Machine-learning estimates, not calculations

When the monoclinic TaAs2(10-1)/trigonal Pr2O2S(0001) interface is calculated with ML-r2SCAN+rVV10 (remark: this method failed a lab check: work of separation), the work of separation per unit area is 0.79 J m-2.